Surrogate-model predictions

- I4/mmm HfH2 (112)/I4/mmm TiAl3 (101) stack: ML-r2SCAN+rVV10 work of separation (WoS) 3.04 J m-2